Estimates, from a fitted model

# ML-estimated volume per atom V₀ [Å³ per atom]; ML-estimated shear modulus [GPa]
AgH8C3Cl2O | 11.3, 5.5
Pr5Ti3Sn4 | 26, 33
EuVO3F | 12.5, 55
LiBS4Br4O12 | 17.7, 8
Zn2Al21P20 | 20, 46
O3AlN | 11.2, 36
CuHgP2O7 | 12.0, 32
Pr3YbO | 27, 31
Cs2S3Te2O14 | 16.3, 13
NaTbGe2H2CO7 | 12.5, 30
Rb2VAgF6 | 16.1, 20
TaRuS4 (#187) | 18.2, 35
Ba2VAs2O9 | 15.4, 30
Li2CoPO11 | 13.3, 16
K2CuCr2S8·2H2O | 18.4, 12
Ca2As1.26Sb0.74S5 | 24, 19
NaH4C4IO5 | 12.7, 7.9
AlC2Cl4 | 24, 4.5
Al2O9Se3 | 13.4, 23
NaHf2FeF11 | 14.1, 29
ErPSe | 21, 51
Sr3HoFe3O9 | 13.0, 63
Sr3RhO5Cl2 | 17.0, 30
RbSc3Cl10 | 27, 11